| Formula | Method | d_min (film–substrate) [Å] |
|---|---|---|
| film of cubic BaO(100) on trigonal La2O3(01-11), lattice match 3 | ML-r2SCAN+rVV10 | 2.52 |